According to ML-r2SCAN+rVV10 with HSE06 band edges, C2/m CoGe(100) on P3121 GeO2(10-10) (remark: this method failed a lab check) has a Schottky barrier to the conduction band of 1.9 eV. At the ML-r2SCAN with HSE06's shift level, non-crystalline (Y$_{2}$O$_{3}$)$_{0.55}$(Ta$_{2}$O$_{5}$)$_{0.252}$(WO$_{3}$)$_{0.198}$ (remark: a learned potential made the glass; this method failed a lab check) shows an estimated Tauc optical gap of 4.5 eV. According to ML-r2SCAN with HSE06's shift, non-crystalline (ZrO$_{2}$)$_{0.844}$(Ta$_{2}$O$_{5}$)$_{0.133}$(B$_{2}$O$_{3}$)$_{0.023}$ (remark: a learned potential made the glass; this method failed a lab check) has an estimated Tauc optical gap of 4.9 eV. According to ML-r2SCAN+rVV10 with HSE06 band edges, P63/mmc TaS2(0001) on Fm-3m RbI(100) (remark: this method failed a lab check) has a Schottky barrier to the conduction band of 4.1 eV. According to ML-hybrid DFT (HSE06), RbLiScI5 (C2/c) has an estimated band gap of 3.2 eV. At the ML-DFT (r2SCAN) level, the neutral B vacancy in CeTaTi$_{8}$B$_{8}$ (I4/m) (boron-rich environment) shows an energy of formation of 2.9 eV. At the ML-DFT (r2SCAN) level, Sr$_{2}$Pu$_{2}$FeO$_{7}$(1-10) (P-1) shows a surface energy of 0.9 J/m². According to ML-DFT (r2SCAN), Cs$_{3}$NaPb$_{2}$O$_{6}$ (Cc) has an estimated band gap of 1.9 eV. At the ML model of the study of a defect (r2SCAN, against HSE06's band edges) level, a N substitutional on O in Zn$_{2}$V$_{2}$O$_{7}$ (zinc pyrovanadate) (C2/c) (remark: further charges may be stable) shows a defect formation enthalpy at mid-gap E$_{F}$ under the growth conditions most favourable to the defect of 3.5 eV. According to ML-DFT (r2SCAN), Pd$_{9}$Zn$_{10}$(001) (Immm) has a work function of 4.3 eV. According to ML-DFT (r2SCAN), a Ba contact to GaN (10-10) has an interfacial energy of 0.5 J/m². At the ML-r2SCAN+rVV10 level, In$_{8}$Se$_{8}$S$_{3}$O (P1) shows a G of 13 GPa. At the ML-DFT (r2SCAN) level, LaPtSi$_{3}$ (I4mm) shows a bulk modulus B$_{0}$ of 124 GPa. At the ML-DFT (r2SCAN) level, Au2CoSn (C2/m) shows an average linear thermal expansivity at T = 300 K of 19 ×10⁻⁶ K⁻¹. According to ML-hybrid DFT (HSE06), Ba$_{5}$TiN$_{4}$Cl$_{2}$ (Amm2) has an estimated band gap of 2.0 eV. According to ML-r2SCAN+rVV10, K$_{2}$RbAg$_{3}$SbP (P-1) (temperature: 300 K) has a monoisotopic lattice thermal conductivity of 0.7 W/(m·K). At the ML-DFT (r2SCAN) level, amorphous Sb96Sn4 oxide (remark: a learned potential made the glass) shows a low-frequency dielectric constant of 15. According to ML-r2SCAN with HSE06's shift, non-crystalline Al$_{55}$Sb$_{13}$Se$_{32}$ (at.%) (remark: a learned potential made the glass; this method failed a lab check) has an estimated Tauc optical gap of 1.6 eV. According to ML-r2SCAN with HSE06 band edges, a Rh$_{2}$Sn contact to H-terminated diamond (110) (remark: this method failed a lab check) has a Schottky barrier to the conduction band of 4.9 eV. According to an ML model of a dielectric-dependent hybrid with spin–orbit coupling, the NaSbO$_{3}$/PbTi$_{0.5}$Hf$_{0.5}$O$_{3}$ heterojunction (substrate: SrTiO$_{3}$(001)) (remark: this method failed a lab check) has a CBO (PbHf$_{0.5}$Ti$_{0.5}$O$_{3}$ − NaSbO$_{3}$) of 1.6 eV. At the ML-DFT (r2SCAN) level, non-crystalline (La$_{2}$O$_{3}$)$_{0.439}$(SiO$_{2}$)$_{0.561}$ (remark: a learned potential made the glass) shows an estimated energy gap including band tails of 4.4 eV. According to ML-DFT (r2SCAN), Y$_{3}$IrO$_{6}$ (R-3) has an ε$_{s}$ of 13. According to ML-r2SCAN+U, the neutral V_W defect in barium manganese tungstate (Fm-3m, No. 225) (in the tungsten-rich limit) has an energy of formation of 8.5 eV. At the ML-hybrid DFT (HSE06) level, Ba$_{2}$Ag$_{2}$NiO$_{2}$S$_{2}$(103) (I4/mmm) (from the bulk band edges) shows a VBM depth below vacuum of 4.8 eV. At the ML-hybrid DFT (HSE06) level, Ag$_{3}$In$_{3}$GeSe$_{8}$(112) (P-4) (from the bulk band edges) shows a VBM depth below vacuum of 6.2 eV. According to ML-DFT (r2SCAN), ordered Zn$_{0.75}$Hg$_{0.25}$Te(102) (I-42m) has a VBM depth below vacuum of 5.4 eV. According to ML-hybrid DFT (HSE06), a S antisite on the Mg site in ordered Mg$_{0.25}$Zn$_{0.75}$S (Pm) (remark: further charges may be stable) has a (1+/0) donor level above the valence band of 0.8 eV. According to ML-r2SCAN+rVV10 with HSE06 band edges, the zinc-blende BN (110)/α-Ge$_{3}$N$_{4}$ (10-10) interface has a VBO (BN − Ge$_{3}$N$_{4}$) of -0.6 eV. At the ML-DFT (r2SCAN) level, Zr$_{9}$N$_{7}$ (C2/m) shows a G of 118 GPa. According to ML-DFT (r2SCAN), LaPdS (P42/mmc) has a ħω_p of 2.8 eV. According to ML-DFT (r2SCAN), the (101) surface of Cd3ZnS4 (I-42m) has a VBM depth below vacuum of 6.2 eV. According to ML-r2SCAN with HSE06 band edges, the P self-interstitial in Be$_{3}$P$_{2}$ (beryllium phosphide) (P6$_{3}$mc) (remark: further charges may be stable) has a (0/1−) acceptor level above the valence band of 0.7 eV.